* Bi₂OTe₂ (P4/nmm), bismuth vacancy hopping, ion charge: 3, path: the easiest: ML-r²SCAN+rVV10 on a learned potential's paths diffusion energy barrier 0.9 eV